The following values are all machine-learning estimates of the named functional's results, rather than calculations or measurements. Some random noise has been added.

For Zr on Si's site next to interstitial Cr in zinc-blende SiGe (F-43m, an ordered alloy), the Eb (neutral defects, positive if bound) at the ML-hybrid DFT (HSE06) level of theory is 1.04 eV.
The interfacial work of separation (both surfaces relaxed, impurity retained by the one that binds it more strongly) that ML-r2SCAN+rVV10 assigns to a film of W(110) on β-gallia-structured Ga₂O₃(100) with 8.5 atoms of boron per square nanometre at the interface (remark: this method failed a lab check: a work of adhesion's change between two substrates) is 1.2 J/m^2.
ML-hybrid DFT (HSE06) puts the binding energy (positive if they attract) (between neutral defects) for interstitial Na next to interstitial Zr in zinc-blende AlAs (F-43m) at 1.03 eV.
Note that the ML-hybrid DFT (HSE06) association energy (positive = bound) for neutral pair from neutral constituents for Hf on Ge's site next to interstitial Au in zinc-blende SiGe (F-43m, an ordered alloy) is about 2.73 eV.
In this work, the binding energy for neutral pair from neutral constituents (positive = bound) for Cr_Al–Na_i in θ-alumina at the ML-hybrid DFT (HSE06) level is 1.2 eV.
The ML-hybrid DFT (HSE06) number for the E_bind (neutral defects, positive if bound) of Al_Si-Se_Ge in zincblende Si0.5Ge0.5 (F-43m, #216, an ordered alloy) is 2.2 eV.
For the Ir (fcc)/Si(111) interface with an interstitial tungsten atom (remark: an idealized interface), we find the ML-DFT (r2SCAN) interface segregation energy (referenced to the dopant inside the semiconductor, negative if the best interface site attracts it) to be -2.7 eV.
With exchange and correlation described by ML-hybrid DFT (HSE06), the binding energy Eb (isolated defects minus complex) for neutral pair from neutral constituents for the oxygen-gold pair (O_i–Au_Si) in Si (silicon) is about 0.89 eV.
The ML-hybrid DFT (HSE06) value of the association energy (> 0 is attractive) for neutral defects for Sb on O's site next to interstitial Cu in MgO (Fm-3m) is about 5.6 eV.
